# Estimates from a network trained on simulations for known or invented materials (not calculations)

Compound; Symmetry; Case; Functional; Remark; Result
orthorhombic distrontium divanadate (Sr₂V₂O₇); Immm; substitutional molybdenum on the vanadium site; an ML model of the study of a defect (r²SCAN, against HSE06's band edges, with one trapped carrier's self-interaction removed); further charges may be stable; defect formation energy for a midgap Fermi level, minimized over the allowed atomic chemical potentials -1.18 eV
orthorhombic Al1 Si4 W1 (100) surface; Cmce; -; ML-r²SCAN; -; γ_surf 1.52 J/m2
cubic As2 Mn1 O8 Y1; P-43m; -; ML-r²SCAN+U; -; hole effective mass mp* 5.0 m0
orthorhombic B1 Gd1 Ni3 Zn1 (021) surface; Cmmm; -; ML-r²SCAN; -; electron work function 3.71 eV
Ag₂WSe₄ bilayer; -; -; ML-r²SCAN+rVV10; this method failed a lab check; work of adhesion 0.275 J/m2
rhombohedral Pd2 Si15 Sm2 (10-11) surface; R-3m; -; ML-r²SCAN; -; electron work function 4.45 eV
monoclinic Na1 Pd1 Sr2 (111) surface; C2/m; -; ML-r²SCAN; -; electron work function 2.48 eV
interface of In₀.₄₃₇₅Ga₀.₅₆₂₅As₀.₄₃₇₅Sb₀.₅₆₂₅ with InAs grown on In₀.₁₂₅Al₀.₈₇₅Sb(001); -; -; ML-HSE06 + SOC; this method failed a lab check; VBO (first layer relative to the second layer) 0.35 eV
monoclinic N3 Sr2 Ta1; C2/c; substitutional titanium on the tantalum site, Δμ at the growth limit of lowest defect ΔHf; ML-r²SCAN with HSE06 band edges; further charges may be stable; energy of defect formation with the Fermi level at the gap centre 0.28 eV
Si0.25Ge0.75/Si0.6875Ge0.28125Sn0.03125 on Si(001); -; -; ML-HSE06 + SOC; this method failed a lab check; VBO (first layer relative to the second layer) 0.37 eV
rhombohedral Ba2 La2 Sc3 Ti3; R3m; -; ML-r²SCAN; -; rigidity modulus 14.5 GPa
tetragonal O6 Pt1 Sb1 Sc1; P4₂nm; -; ML-r²SCAN+U; -; conduction-band effective mass 0.75 m0